{"compound": "Co5LaSb2", "space_group": "Immm", "method": "ML-r2SCAN meta-GGA", "Debye temperature TD [K]": 301}
{"compound": "SrSi(BO3)2", "space_group": "R-3", "method": "ML-r2SCAN+rVV10", "Debye temperature TD [K]": 663}
{"compound": "MgIr2LaCa", "space_group": "Imm2", "method": "ML-r2SCAN meta-GGA", "Debye temperature TD [K]": 234}
{"compound": "Co4ZrSc", "space_group": "F-43m", "method": "ML-r2SCAN meta-GGA", "Debye temperature TD [K]": 381}